Output of a DFT surrogate

When Zr<sub>2</sub>CoMg in Pmc2<sub>1</sub>, No. 26 is calculated with ML-DFT-r2SCAN, the ħω_p is 2.01 eV.
We ran ML-DFT-r2SCAN on MgVPt<sub>14</sub> in P4/mmm, No. 123 and found that its ħω_p is 4.57 eV.
We ran ML-DFT-r2SCAN on Zr<sub>2</sub>P<sub>3</sub>C<sub>4</sub> in P6<sub>3</sub>/mmc, No. 194 and found that its ħω_p is 3.66 eV.
We ran ML-DFT-r2SCAN on Nb3TcN4 in Pmn21 and found that its ħω_p is 2.33 eV.
We ran ML-DFT-r2SCAN on BaAgSi in P213 and found that its ħω_p is 1.66 eV.
When Nb<sub>2</sub>P in P4/m, No. 83 is calculated with ML-DFT-r2SCAN, the ħω_p is 2.85 eV.
We ran ML-DFT-r2SCAN on Li<sub>4</sub>CaGa<sub>2</sub> in P4<sub>2</sub>/mnm, No. 136 and found that its ħω_p is 3.97 eV.
When Co9Ga2S2 in I-4m2 is calculated with ML-DFT-r2SCAN, the ħω_p is 2.56 eV.
When Sr<sub>3</sub>Pd<sub>4</sub>As<sub>4</sub> in Immm, No. 71 is calculated with ML-DFT-r2SCAN, the ħω_p is 3.33 eV.
We ran ML-DFT-r2SCAN on Mn<sub>3</sub>Co<sub>4</sub>Ga in I4/mmm, No. 139 and found that its ħω_p is 2.80 eV.
When Mg<sub>14</sub>ZnGa in P-6m2, No. 187 is calculated with ML-DFT-r2SCAN, the ħω_p is 5.68 eV.
We ran ML-DFT-r2SCAN on Zn7Al5 in C2/m and found that its ħω_p is 9.12 eV.